# Output of a DFT surrogate (not first-principles results)

Calculations on Tb2SeS in R-3m with ML-r²SCAN (remark: 4f levels left out) yield a predicted band gap of 0.00 eV.
With ML-GGA-PBEsol, we obtain for Ba3BeO3(O2) in P21, No. 4 a predicted band gap of 2.67 eV.